Formula & Space group & Method & Elastic tensor component C66 [GPa] \\
\hline
Ba5Co4 & C2/m & ML-r2SCAN meta-GGA & 6.3 \\
Sc2S3 & Pnma & ML-r2SCAN+rVV10 & 46.4 \\
monoclinic Y12HfIn3 & C2/m, #12 & ML-r2SCAN meta-GGA & 37.2 \\
monoclinic BaCoS2 & P21/m, #11 & ML-r2SCAN+U and PBEsol+U & 26.7 \\
orthorhombic Sc3MoC4 & Immm, #71 & ML-r2SCAN meta-GGA & 150.7 \\
monoclinic Mg2Ag4Al3 & C2/m, #12 & ML-r2SCAN meta-GGA & 42.7 \\
tetragonal Y2Ru3Rh & P4mm, #99 & ML-r2SCAN meta-GGA & 51.1 \\
monoclinic Sr3GeRh2 & C2/m, #12 & ML-r2SCAN+rVV10 & 16.1 \\